Learned estimates of DFT results for real and hypothetical materials (not first-principles results):

Sr₂Y₇GaRh₂₁ (P4̄m2) | ML-r²SCAN | orientation-averaged linear expansion coefficient α(300 K) 10 ppm/°C